# Output of a DFT surrogate for possibly hypothetical materials

ML-r2SCAN+rVV10 run on Li₂ZnO₂ in I4/mmm, (110) facet finished: IP = 5.3 eV
ML-r2SCAN+rVV10 run on In4GeSb2Te in I-42m, (102) surface finished: IP = 4.8 eV
ML-r2SCAN+U run on Na₄MoO₅ in P1̄, (010) facet finished: IP = 4.5 eV
ML-r2SCAN+D4 run on Ge₂SO in Pmn2₁, (100) facet finished: IP = 5.1 eV
ML-r2SCAN+rVV10 run on CaCu₃O₄ in Pm3̄n, (210) facet finished: IP = 4.8 eV
ML-r2SCAN+rVV10 run on La₄N₂Se₃ in Pmmn, (010) facet finished: IP = 4.8 eV
ML-r²SCAN run on ordered ZnGe₀.₅Si₀.₅N₂ in I4̄2m, (100) facet finished: IP = 5.7 eV
ML-r2SCAN+rVV10 run on ordered Ga₀.₅Al₀.₅Te in C2/c, (001) facet finished: IP = 5.1 eV
ML-r²SCAN run on Ca2MgAs2 in P21/c, (100) surface finished: IP = 3.7 eV
ML-r²SCAN run on NaTbTe₂ in R3̄m, (0001) facet (remark: 4f levels left out) finished: IP = 3.3 eV
ML-r2SCAN+rVV10 run on C₁₆H₁₁NOS₂ in P1̄, (001) facet finished: IP = 5.0 eV
ML-r²SCAN run on ordered Mg₀.₅Zn₁.₅PtO₄ in Cmm2, (110) facet finished: IP = 5.6 eV
ML-r2SCAN+U run on CaInAlO₄ in Pm, (102̄) facet finished: IP = 5.5 eV
ML-r2SCAN+rVV10 run on AgZn₂AlO₄ in Pmn2₁, (010) facet finished: IP = 5.8 eV
ML-r²SCAN run on Ba₂Te(Te₂) in I4₁/amd, (001) facet finished: IP = 4.4 eV
ML-r²SCAN run on CdSiSb₂ in I4̄2d, (103) facet finished: IP = 4.8 eV